Estimated by a model fitted to DFT

1. Ni₃B(001) (Pnma)/TaGe₂(101̄0) (P6₂22) stack: surrogate r2SCAN+rVV10 interface separation energy 4.4 J m⁻²
2. P4/mbm V3B2(100) on P4/mmm TiAlN2(001) [rock salt (100)]: surrogate r2SCAN+rVV10 interface separation energy 4.3 J m⁻²
3. Cr(110) (Im3̄m)/ZrNi₃(101̄0) (P6₃/mmc) stack: surrogate r2SCAN+rVV10 interface separation energy 4.4 J m⁻²
4. Pm-3m ScRh3(111) on Pbam Ca2SnO4(010): surrogate r2SCAN+rVV10 (remark: this method failed a lab check: work of separation) interface separation energy 2.5 J m⁻²
5. YIr₂(111) (Fd3̄m)/CdCN₂(011̄2) (R3̄m) stack: surrogate r2SCAN+rVV10 (remark: this method failed a lab check: work of separation) interface separation energy 1.8 J m⁻²
6. Ti₉Se₂(010) (Pbam)/KMgF₃(100) (Pm3̄m) stack: surrogate r2SCAN+rVV10 (remark: this method failed a lab check: work of separation) interface separation energy 0.5 J m⁻²
7. Ag₃Sn(001) (Pmmn)/Rb₂HgO₂(110) (I4/mmm) stack: surrogate r2SCAN+rVV10 (remark: this method failed a lab check: work of separation) interface separation energy 0.6 J m⁻²
8. P42/mnm MoO2(101) on R-3c IrF3(0001): surrogate r2SCAN+rVV10 (remark: this method failed a lab check: work of separation) interface separation energy 1.8 J m⁻²
9. I4/mmm WSi2(110) on Fm-3m ZrB12(111): surrogate r2SCAN+rVV10 interface separation energy 4.1 J m⁻²
10. Be(101̄0) (P6₃/mmc)/BaPd(010) (Cmcm) stack: surrogate r2SCAN+rVV10 interface separation energy 1.4 J m⁻²
11. ScPt(110) (Pm3̄m)/LiOH(001) (P4/nmm) stack: surrogate r2SCAN+rVV10 (remark: this method failed a lab check: work of separation) interface separation energy 0.9 J m⁻²
12. BaCl₂(100) (Pnma)/SnTe(100) (Fm3̄m) stack: surrogate r2SCAN+rVV10 interface separation energy 0.4 J m⁻²
13. Co(0001) (P6₃/mmc)/TbMg(100) (Pm3̄m) stack: surrogate r2SCAN+rVV10 interface separation energy 3.3 J m⁻²
14. P63/mcm Hf5Si3(10-10) on Im-3m Cs(110): surrogate r2SCAN+rVV10 interface separation energy 0.9 J m⁻²
15. Ba₂Nb₅O₉(001) (P4/mmm)/SrTiO₃(110) (Pm3̄m) stack: surrogate r2SCAN+rVV10 (remark: this method failed a lab check: work of separation) interface separation energy 1.1 J m⁻²
16. Cmcm BaPd(010) on Pa-3 MgSe2(100): surrogate r2SCAN+rVV10 (remark: this method failed a lab check: work of separation) interface separation energy 2.8 J m⁻²
17. P63/mmc Nb4AlC3(0001) on Fd-3m HfMo2(110): surrogate r2SCAN+rVV10 interface separation energy 4.5 J m⁻²
18. I4/mcm W5Si3(100) on R-3c AlF3(01-12): surrogate r2SCAN+rVV10 (remark: this method failed a lab check: work of separation) interface separation energy 0.7 J m⁻²
19. Ni₃P(110) (I4̄)/YF₃(010) (Pnma) stack: surrogate r2SCAN+rVV10 (remark: this method failed a lab check: work of separation) interface separation energy 0.4 J m⁻²
20. PtIn₂(111) (Fm3̄m)/VRh₃(111) (Pm3̄m) stack: surrogate r2SCAN+rVV10 interface separation energy 2.9 J m⁻²
21. CoGe₂(201) (Cmce)/TaB₂(0001) (P6/mmm) stack: surrogate r2SCAN+rVV10 interface separation energy 4.3 J m⁻²
22. TiAl₃(101) (I4/mmm)/LaZn(111) (Pm3̄m) stack: surrogate r2SCAN+rVV10 interface separation energy 2.8 J m⁻²
23. V₃B₄(001) (Immm)/RuO₂(100) (P4₂/mnm) stack: surrogate r2SCAN+rVV10 interface separation energy 5.1 J m⁻²
24. Mo₃Te₄(101̄1) (R3̄)/Nb₃S₄(101̄0) (P6₃/m) stack: surrogate r2SCAN+rVV10 interface separation energy 1.2 J m⁻²
25. I4/mmm La2O2Te(102) on Pnma SrCaGe(001): surrogate r2SCAN+rVV10 interface separation energy 0.8 J m⁻²
26. Ga(010)/Ca-terminated CaTiO₃(010): surrogate r2SCAN+rVV10 (remark: this method failed a lab check: a work of adhesion's change between two substrates) work of interfacial separation per unit area 0.9 J m⁻²
27. Fm-3m Au(111) on Fm-3m Co2FeAl(111): surrogate r2SCAN+rVV10 interface separation energy 3.2 J m⁻²
28. Im-3m K(110) on P-6m2 ZrTe(11-20): surrogate r2SCAN+rVV10 interface separation energy 0.6 J m⁻²
29. Immm Li2PdO2(001) on P63mc ZnS(10-10): surrogate r2SCAN+rVV10 interface separation energy 0.5 J m⁻²
30. YPt₃(100) (Pm3̄m)/Ba₂ZnN₂(110) (I4/mmm) stack: surrogate r2SCAN+rVV10 (remark: this method failed a lab check: work of separation) interface separation energy 1.8 J m⁻²
31. ZrNi₃(0001) (P6₃/mmc)/Mo(100) (Im3̄m) stack: surrogate r2SCAN+rVV10 interface separation energy 4.2 J m⁻²
32. Fm-3m Ag(111) on P6/mmm YGa2(10-11): surrogate r2SCAN+rVV10 interface separation energy 2 J m⁻²